| crystal | space group | theory | remark | result |
|---|---|---|---|---|
| amorphous Al74Hf26 oxynitride with 49% N | - | ML-r2SCAN+rVV10 | a learned potential made the glass | energy of formation -2.4 eV atom⁻¹ |
| La2Fe2Ga2N | C2/m | ML-r2SCAN | - | formation enthalpy -0.6 eV atom⁻¹ |